crystal & space group & theory & result \\
\hline
TiAl(101) on Al-ended Ti3AlC2(0001) (312 MAX structure) & - & ML-r2SCAN+rVV10 & spacing 2.3 Å \\
rhombohedral ErLu₃PbPdZn₉ & #166 & ML-r2SCAN meta-GGA & vibrational free energy (200 K) -11 meV/atom \\